Wherever a method is named below, the value is a machine-learned estimate of what it would give, not a calculation or measurement. Some random noise has been added.

In the surrogate HSE06 description of the NSnV cluster in Ge, the vacancy-dopant cluster binding energy (amount by which the neutral cluster lies below all its isolated neutral parts) is 2.36 eV.
Density functional theory with surrogate HSE06 puts the total neutral-cluster binding energy for a vacant site bordered by two B and two Sn in substitutional positions in Si (Fd-3m) at 3.1 eV.
In the case of the SbV complex in Ge (Fd-3m) with the Cu interstitial attached, the neutral-interstitial binding energy from surrogate HSE06 is 3.4 eV.
Surrogate HSE06 predicts the total binding energy (energy released on assembling the neutral cluster from isolated neutral defects) for a vacant site bordered by two C and one Se in substitutional positions in Ge (Fd-3m) to be 2.2 eV.
Note that the surrogate HSE06 incremental interstitial binding energy for the Pd interstitial attached to a vacancy with three Mg on neighbouring lattice sites in Si (remark: all defects neutral) is about 2.7 eV.
The entry for the 1NN complex of interstitial Ag with vanadium occupying one Si site in SiGe, ordered as zinc blende (the real alloy is random) records the surrogate HSE06 pair binding energy (energy of the isolated neutral defects minus that of the neutral pair) as 2.5 eV.
The surrogate HSE06 prediction for the interstitial detachment energy (cost of moving the added interstitial far from the cluster, all species neutral) of Cu at an interstitial site added to a vacancy whose nearest neighbours include one As in Si is about 3.8 eV.
